Machine-learning estimates, not calculations

Within surrogate r2SCAN+rVV10, I41/amd Sn(110) on P6/mmm LaCu2(10-11) is found to have an ideal work of separation of 2.11 J/m^2. C2/m TiO(20-1) on Fm-3m LiH(100) was studied in surrogate r2SCAN+rVV10 (remark: this method failed a lab check: work of separation), where its ideal work of separation equals 1.53 J/m^2. Fd-3m MgSc2S4(110) on Pm-3m Na3OCl(110) was studied in surrogate r2SCAN+rVV10, where its ideal work of separation equals 1.05 J/m^2. Within surrogate r2SCAN+rVV10, Fm-3m ZrC(100) on I-42d ZnSnAs2(110) (remark: this method failed a lab check: work of separation) is found to have an ideal work of separation of 1.03 J/m^2. Within surrogate r2SCAN+rVV10, Pm-3m PdCu3(100) on Fm-3m Rb2SnCl6(111) (remark: this method failed a lab check: work of separation) is found to have an ideal work of separation of 1.04 J/m^2. Within surrogate r2SCAN+rVV10, Cmcm TaB(010) on I-4 BAsO4(100) (remark: this method failed a lab check: work of separation) is found to have an ideal work of separation of 3.63 J/m^2. Within surrogate r2SCAN+rVV10, I4/m Zr5Te4(100) on R-3c PrAlO3(01-12) (remark: this method failed a lab check: work of separation) is found to have an ideal work of separation of 0.77 J/m^2. Pm-3m Cu3Au(110) on Fm-3m YB12(110) was studied in surrogate r2SCAN+rVV10, where its ideal work of separation equals 3.17 J/m^2. Fm-3m Ag(111) on P4/mmm TiAl(001) was studied in surrogate r2SCAN+rVV10, where its ideal work of separation equals 3.05 J/m^2. Within surrogate r2SCAN+rVV10, F-43m InAs(110) on I4/mmm Ba2ZnN2(001) is found to have an ideal work of separation of 0.66 J/m^2. I41/amd Sn(110) on Pnma NiSi(111) was studied in surrogate r2SCAN+rVV10, where its ideal work of separation equals 2.22 J/m^2. Pnnm CuSe2(101) on I41/amd YSi2(001) was studied in surrogate r2SCAN+rVV10, where its ideal work of separation equals 1.77 J/m^2. Imma BaAg2(011) on Fm-3m Na2S(110) was studied in surrogate r2SCAN+rVV10 (remark: this method failed a lab check: work of separation), where its ideal work of separation equals 0.62 J/m^2. Within surrogate r2SCAN+rVV10, Im-3m Fe(110) on I-42m Ag2ZnSnS4(103) (remark: this method failed a lab check: work of separation) is found to have an ideal work of separation of 2.51 J/m^2. Within surrogate r2SCAN+rVV10, Pm-3m ZrIr3(111) on P-3m1 MgCl2(0001) (remark: this method failed a lab check: work of separation) is found to have an ideal work of separation of 0.39 J/m^2. Fm-3m CoSi2(110) on Fd-3m ZrW2(111) was studied in surrogate r2SCAN+rVV10, where its ideal work of separation equals 4.59 J/m^2.